| compound | functional | remark | electron injection barrier [eV] |
|---|---|---|---|
| RhSn<sub>2</sub>–GaN(000-1) interface | ML-r2SCAN with HSE06 band edges | this method failed a lab check | 1.77 |
| Ti<sub>2</sub>In<sub>5</sub>–InAlAs<sub>2</sub>(001) interface | ML-r2SCAN with HSE06 band edges | this method failed a lab check | 0.48 |
| VIr<sub>3</sub>–AlP(110) interface | ML-r2SCAN with HSE06 band edges | this method failed a lab check | 0.74 |
| HfRh<sub>3</sub>–6H-SiC(000-1) interface | ML-r2SCAN with HSE06 band edges | this method failed a lab check | 1.13 |
| ZrNi3 on CdTe(001) | ML-r2SCAN with HSE06 band edges | this method failed a lab check | 0.40 |
| PdCoO<sub>2</sub>–diamond(110) interface | ML-r2SCAN with HSE06 band edges | this method failed a lab check | 3.40 |
| ScB<sub>2</sub>–β-Ga<sub>2</sub>O<sub>3</sub>(100) interface | ML-r2SCAN with HSE06 band edges | this method failed a lab check | 0.13 |
| AuCu–Si(110) interface | ML-r2SCAN with HSE06 band edges | this method failed a lab check | 0.66 |
| VIr<sub>3</sub>–F-terminated diamond(111) interface | ML-r2SCAN with HSE06 band edges | this method failed a lab check | 1.02 |
| ScAu–3C-SiC(110) interface | ML-r2SCAN with HSE06 band edges | this method failed a lab check | 0.59 |
| VIr on GaSb(110) | ML-r2SCAN with HSE06 band edges | this method failed a lab check | 0.35 |
| ErPt2 on H-terminated diamond(001) | ML-r2SCAN with HSE06 band edges | this method failed a lab check; 4f levels left out | 4.04 |
| TiH<sub>2</sub>–Si(111) interface, with segregated Cl | ML-r2SCAN with HSE06 band edges | this method failed a lab check | 0.32 |
| Au on GaN(0001) | ML-r2SCAN with HSE06 band edges | this method failed a lab check | 1.00 |
| Hf<sub>5</sub>Si<sub>3</sub>–GaN(0001) interface | ML-r2SCAN with HSE06 band edges | this method failed a lab check | 0.33 |
| NbAu2 on InGaAs2(001) | ML-r2SCAN with HSE06 band edges | this method failed a lab check | -0.05 |